Learned estimates of DFT results for materials that may not exist (not simulated directly):

Within ML-r2SCAN+rVV10, Sn3PtSe4S4 [R-3m, rhombohedral] is found to have a CBM effective mass of 0.4 m_0.